{"compound": "K2Cd3F8", "space_group": "C2/m", "system": "interstitial Cd", "method": "ML-r²SCAN with HSE06 band edges", "remark": "further charges may be stable", "E(+1/0) - E_VBM [eV]": 4.7}
{"compound": "tetragonal potassium strontium vanadium oxide KSr2VO5", "space_group": "I4/mcm, #140", "method": "ML-r2SCAN meta-GGA", "CBM effective mass [mₑ]": 7}
{"compound": "hexagonal Co-Fe-In compound CoFe6In2", "space_group": "P-62m, #189", "method": "ML-r2SCAN meta-GGA", "ρ(300 K) [μΩ-cm]": 17}
{"compound": "cubic potassium manganese fluoride K2MnF6", "space_group": "Fm-3m, #225", "system": "(331) face", "method": "ML-r²SCAN+U", "surface energy γ [J/m2]": 0.2}
{"compound": "CaZn2Ga2P4", "space_group": "P-1", "method": "ML-r²SCAN+rVV10", "remark": "without LO-TO splitting", "highest phonon wavenumber at q = 0 (without LO–TO splitting) [cm⁻¹]": 373}
{"compound": "monolayer GaTe on Ru(10-10)", "method": "ML-r²SCAN+rVV10 with HSE06 band edges", "remark": "this method failed a lab check", "n-SBH [eV]": 0.8}
{"compound": "largely disordered Zr3Ni on amorphous ZrO2 with 4.5 O/nm² between them", "method": "ML-r2SCAN meta-GGA", "remark": "a learned potential made the glass", "unrelaxed work of adhesion [J/m2]": 4.0}
{"compound": "rhombohedral K3CdB5O10", "space_group": "R-3, #148", "method": "ML-r2SCAN meta-GGA", "hole effective mass [mₑ]": 7}
{"compound": "tetragonal potassium lithium telluride KLi2Te2", "space_group": "I4/mmm, #139", "method": "ML-r2SCAN meta-GGA", "ρ(300 K) [μΩ-cm]": 38}
{"compound": "BaMgCu", "space_group": "I4/mmm", "method": "ML-r2SCAN meta-GGA", "B_0 [GPa]": 21}
{"compound": "rhombohedral lutetium beryllium iodide Lu6BeI12", "space_group": "R-3, #148", "method": "ML-DFT (PBEsol)", "predicted bandgap energy [eV]": 0.3}
{"compound": "orthorhombic barium magnesium hydride BaMg3H8", "space_group": "Cmc21, #36", "system": "at 300 K", "method": "ML-r2SCAN meta-GGA", "isotope-pure lattice thermal conductivity (LTC) [W/(m·K)]": 4}
{"compound": "KNaLiAs", "space_group": "R3m", "system": "K on Na's site, in the growth that favours it most", "method": "ML-r²SCAN with HSE06 band edges", "remark": "further charges may be stable", "formation energy ΔE_f with the Fermi level at the center of the bandgap [eV]": 0.1}
{"compound": "P4/nmm WO3(001) on I4/mmm SrO2(001)", "method": "ML-r²SCAN+rVV10 with HSE06 band edges", "valence band step from SrO2 to WO3 [eV]": -1.2}
{"compound": "monoclinic Y-Ni-Ag compound Y2NiAg", "space_group": "P21/m, #11", "system": "(10-1) face", "method": "ML-r2SCAN meta-GGA", "surface energy γ [J/m2]": 1.0}
{"compound": "a-(SiO2)0.516(MgO)0.385(Ta2O5)0.099", "method": "ML-r2SCAN meta-GGA", "remark": "a learned potential made the glass", "predicted bandgap energy with band tails included [eV]": 4.0}
{"compound": "AgTaO3/KNbO3 heterojunction on a (001) BaSnO3 substrate", "method": "an ML model of a dielectric-dependent hybrid + spin-orbit coupling", "remark": "this method failed a lab check", "valence band step from KNbO3 to AgTaO3 [eV]": 0.2}
{"compound": "orthorhombic manganese cobalt arsenide MnCo2As", "space_group": "Cmcm, #63", "method": "ML-r2SCAN meta-GGA", "modulus of rigidity [GPa]": 67}
{"compound": "monoclinic Ti-Pt-Zn compound Ti3Pt4Zn2", "space_group": "C2/m, #12", "method": "ML-r2SCAN meta-GGA", "plasma energy [eV]": 2.8}
{"compound": "cubic Lu-Ir compound LuIr3", "space_group": "Pm-3m, #221", "system": "(221) face", "method": "ML-r2SCAN meta-GGA", "work function φ [eV]": 4.1}
{"compound": "YIr2/AlN(000-1)", "method": "ML-r²SCAN with HSE06 band edges", "remark": "this method failed a lab check", "n-SBH [eV]": 1.7}
{"compound": "orthorhombic CuSe2(010) on hexagonal MoSe2(0001)", "method": "ML-r²SCAN+rVV10 with HSE06 band edges", "remark": "this method failed a lab check", "n-SBH [eV]": 1.1}
{"compound": "monoclinic AsP14S2", "space_group": "Pc, #7", "system": "Se_As center", "method": "ML-HSE06 hybrid DFT", "remark": "further charges may be stable", "E(+1/0) - E_VBM [eV]": 0.9}
{"compound": "amorphous Pd56Ba27Zr17 alloy (density 3.029 g/cm³)", "method": "ML-r²SCAN+rVV10", "remark": "a learned potential made the glass", "formation energy relative to the pure elements [eV per atom]": -0.4}